Values estimated by a neural network for materials that may not exist (not first-principles results)

ML-HSE run on BiSnF₅ (space group C2/m) finished: estimated Eg = 4.26 eV
ML-HSE run on BaNa₂Ge₆Te₆S₄ (space group C2/c) finished: clamped-ion dielectric permittivity ε(∞) = 7.41
ML-r²SCAN run on K₈Ca₄Pr₂In₁₁ (space group Cmmm) finished: K0 = 19.0 GPa
ML-r²SCAN run on Cs₃Al₂P₃ (space group P2₁/m) finished: average electron effective mass = 0.70 m_e
ML-r²SCAN run on TiC/SiGe (110) finished: energy per unit interface area = 0.77 J/m²
ML-r2SCAN+D4 run on AtCl (space group Cmc2₁) finished: E_f = -0.27 eV atom⁻¹
ML-r²SCAN run on BaPtSn₃ (space group Cmmm), neutral Sn vacancy, Sn-rich limit finished: energy of formation = 1.26 eV
ML-r2SCAN+rVV10 with HSE06 band edges run on P-6m2 InSe(0001) on Fm-3m CaF2(111) finished: hole barrier from InSe into CaF₂ = 3.97 eV
ML-r2SCAN with HSE06 band edges run on Pd₂Ga/F-terminated diamond (001) (remark: this method failed a lab check) finished: φBn = 1.40 eV
ML-r2SCANh run on Sr₇Th₇Nb₂O₂₆ (space group R3̄) finished: E_f = -3.62 eV atom⁻¹
ML-r2SCAN+D4 run on Bi₈Te₃ (space group R3̄m), neutral Te vacancy, Te-rich limit finished: energy of formation = 1.71 eV
ML-r²SCAN run on Sr7Ga7Sn8HgW (space group C2) finished: free-carrier plasma frequency = 2.08 eV
ML-r²SCAN run on Ti8Bi2C3N3 (space group P-4) finished: K0 = 158 GPa
ML-r2SCAN+rVV10 run on amorphous Sb13Te31S56 (remark: a learned potential made the glass) finished: ρ = 4.12 g/cm³
ML-r2SCAN+U+rVV10 run on Cu2Ge2O5 (space group P1) finished: E_f = -1.34 eV atom⁻¹
an ML model of a learned potential run on a-Ga₁₁Ge₂₉Se₄₉Te₁₁ finished: ρ = 4.65 g/cm³